At the ML-DFT-r2SCAN level, C5H11N (P21/c) shows a hole DOS effective mass of 6.9 m_0.

At the ML-DFT-r2SCAN level, rhombohedral Ru4Mg3 (R-3) shows a daylight transmittance of a 10 nm film of 12.2 %.